# Neural-network predictions for materials that may not exist (not first-principles results)

We ran ML-r²SCAN on Hf3Mg3CuZnGa (P-3) and found that its formation energy per atom is -0.19 eV per atom.